Estimates for ideal, clean interfaces

Within ML-estimated r2SCAN+rVV10, I41/amd Sn(100) on Fddd TiGe2(010) is found to have a work of separation (WoS) of 1.3 J/m².
a film of CuRhO2(10-14) [R-3m] on Sr2B2O5(001) [P2_1/c] was studied in ML-estimated r2SCAN+rVV10, where its work of separation (WoS) equals 0.6 J/m².
a film of BaCl2(100) [Pnma] on YNiBi(100) [F-43m] was studied in ML-estimated r2SCAN+rVV10, where its work of separation (WoS) equals 0.8 J/m².
a film of Ca(100) [Fm-3m] on ScSe(100) [Fm-3m] was studied in ML-estimated r2SCAN+rVV10, where its work of separation (WoS) equals 1.1 J/m².
Within ML-estimated r2SCAN+rVV10, a film of TiAl3(112) [I4/mmm] on SrTe(100) [Fm-3m] (remark: this method failed a lab check: work of separation) is found to have a work of separation (WoS) of 0.7 J/m².
a film of Nb3B2(100) [P4/mbm] on Sc3InN(110) [Pm-3m] was studied in ML-estimated r2SCAN+rVV10, where its work of separation (WoS) equals 3.4 J/m².
Within ML-estimated r2SCAN+rVV10, WSi2(101) with an Al3Sc(111) overlayer (remark: this method has passed no lab check, and failed one on pairs that react) is found to have an interfacial cleavage energy of 2.7 J/m².
Pnma Ni2Ge(100) on P63/mmc Hf(10-11) was studied in ML-estimated r2SCAN+rVV10, where its work of separation (WoS) equals 3.9 J/m².
a film of HfN(100) [Fm-3m] on IrF3(10-11) [R-3c] was studied in ML-estimated r2SCAN+rVV10 (remark: this method failed a lab check: work of separation), where its work of separation (WoS) equals 4 J/m².
a film of HfTe2(0001) [P-3m1] on AgLaOS(001) [P4/nmm] was studied in ML-estimated r2SCAN+rVV10 (remark: this method failed a lab check: work of separation), where its work of separation (WoS) equals 0.7 J/m².
Al(111) on YF3(001) (β-YF3 structure) was studied in ML-estimated r2SCAN+rVV10 (remark: this method failed a lab check: a work of adhesion's change between two substrates), where its interfacial cleavage energy equals 0.6 J/m².
Within ML-estimated r2SCAN+rVV10, a film of La(100) [Fm-3m] on TaB(010) [Cmcm] is found to have a work of separation (WoS) of 3.4 J/m².
Within ML-estimated r2SCAN+rVV10, a film of Tm(10-11) [P6_3/mmc] on InN(0001)A [P6_3mc] (remark: this method failed a lab check: work of separation) is found to have a work of separation (WoS) of 3.9 J/m².
Within ML-estimated r2SCAN+rVV10, a film of Ba2Nb5O9(001) [P4/mmm] on Pb2ZrTiO6(110) [I4mm] [perovskite (100)] (remark: this method failed a lab check: work of separation) is found to have a work of separation (WoS) of 2.8 J/m².
Within ML-estimated r2SCAN+rVV10, I4/mmm Ba2PbO4(001) on P4/nmm BaZrN2(001) is found to have a work of separation (WoS) of 1.6 J/m².
R-3m RbDyO2(0001) on R-3m Ba3Nb2O8(0001) was studied in ML-estimated r2SCAN+rVV10, where its work of separation (WoS) equals 0.7 J/m².
Within ML-estimated r2SCAN+rVV10, Pm-3m ScPt3(100) on I4/mmm Ca4P2O(001) (remark: this method failed a lab check: work of separation) is found to have a work of separation (WoS) of 2 J/m².
a film of Sn(100) [I4_1/amd] on CsF(110) [Fm-3m] was studied in ML-estimated r2SCAN+rVV10 (remark: this method failed a lab check: work of separation), where its work of separation (WoS) equals 0.4 J/m².
a film of Nb(100) [Im-3m] on NiSi(001) [Pnma] was studied in ML-estimated r2SCAN+rVV10, where its work of separation (WoS) equals 4.7 J/m².
Within ML-estimated r2SCAN+rVV10, a film of TiAl(001) [P4/mmm] on FeP2(101) [Pnnm] (remark: this method failed a lab check: work of separation) is found to have a work of separation (WoS) of 5.4 J/m².
MoB2(10−14) with a Ga(010) overlayer was studied in ML-estimated r2SCAN+rVV10 (remark: this method has passed no lab check, and failed one on pairs that react), where its interfacial cleavage energy equals 2.6 J/m².
Within ML-estimated r2SCAN+rVV10, zinc blende-type SiC(110) with a Li(110) overlayer (remark: this method failed its lab check) is found to have an interfacial cleavage energy of 2.3 J/m².
Within ML-estimated r2SCAN+rVV10, a film of Ca(110) [Fm-3m] on V(100) [Im-3m] is found to have a work of separation (WoS) of 1.7 J/m².
a film of Mo3Al2C(110) [P4_132] on TaGe2(10-10) [P6_222] was studied in ML-estimated r2SCAN+rVV10, where its work of separation (WoS) equals 3.5 J/m².